A fitted model's guesses

ML-r²SCAN run on amorphous Si63Sc26Al8Ta3 oxide (remark: a learned potential made the glass) finished: formation energy = -3.10 eV/atom
ML-r2SCAN, quasi-harmonic to first order run on Ag₄Co₅Al₂Mn (space group P6̄2m) finished: mean linear thermal expansion at 300 K by r2SCAN = 15.7 10⁻⁶/K
ML-HSE run on Pt₂AgSe₄ (space group I4mm) finished: predicted band gap = 0.00 eV
ML-HSE run on indium(II) chloride (InCl₂) (space group Pnnm) finished: electronic permittivity = 3.50
ML-r²SCAN run on ZrHg2Al5 (space group Pmma), neutral Zr vacancy, Zr-rich finished: formation energy = 2.06 eV
ML-r²SCAN run on melt-quenched amorphous Ni–Si (59 at.% Ni and 41 at.% Si) (remark: a learned potential made the glass; the modulus is about 15% above a fully relaxed glass's) finished: Young's modulus = 148 GPa
ML-r2SCAN+rVV10 run on bilayer TaOsTe₄ (remark: this method failed a lab check) finished: work of separation = 0.364 J/m²
ML-HSE run on OsNbSb(311) (space group F4̄3m), from the bulk band edges finished: ionization energy = 4.41 eV
ML-r2SCAN+rVV10 run on Cu(111)/ZnWO₄(010) (remark: this method failed a lab check) finished: work of separation = 0.84 J/m²
ML-r²SCAN run on ZnNi₆Mg₅ (space group Immm) finished: plasma frequency = 5.43 eV
ML-r2SCAN+rVV10 run on P63/mmc InSe(0001) on R-3m RbDyS2(0001) (remark: this method failed a lab check) finished: work of separation = 0.21 J/m²
ML-r2SCAN+U run on NiV₃HfLu₂O₁₂ (space group P1) finished: bulk modulus = 180 GPa